Surrogate-model predictions for known or invented materials (not first-principles results)

ML-DFT-r2SCAN gives a neutral Y-site vacancy (V_{Y}) in intermetallic YZnAu in P-62m, hexagonal (at the Y-rich extreme) an E_form of 3.07 eV.
ML-DFT-r2SCAN gives a neutral O-site vacancy (V_{O}) in Cd2O5Se in C2/c, monoclinic (at the O-rich extreme) an E_form of 1.28 eV.